All values below are estimates from a machine-learned model of what the named method would give, not calculations or measurements. Some random noise has been added.

In this work, the relaxed separation work (lower of the values for leaving the impurity on the film or on the substrate) for the Sn(100)-on-LiTaO₃(112̄0) interface carrying B at a dose of 4.9e14 cm^-2 (remark: this method failed a lab check: a work of adhesion's change between two substrates) at the estimated r2SCAN+rVV10 level is about 0.50 J m-2.
The estimated HSE functional places the overall cluster binding energy (all species neutral, positive when more stable than the fully separated parts) for a vacancy decorated with one Te and one N on adjacent substitutional sites in diamond-cubic Ge (Fd-3m) at 4.3 eV.
Density functional theory with estimated r²SCAN puts the interfacial segregation energy for substitutional As on the Si site at the junction of NiGa (CsCl type) and SiGe(110) (remark: an idealized interface) at about -0.91 eV.
The estimated HSE functional places the binding energy (positive if they attract) (between neutral defects) for O on Ge's site next to interstitial vanadium in zinc-blende SiGe (F-43m, an ordered alloy) at about 2.33 eV.
Question: For a defect pair of a substitutional As impurity at the O site and a substitutional P impurity at the O site (As_O–P_O) in α-tin(II) oxide (P4/nmm, no. 129), what is the binding energy of the complex (neutral pair from neutral constituents, isolated defects minus complex) in estimated HSE? Answer: about 0.40 eV.
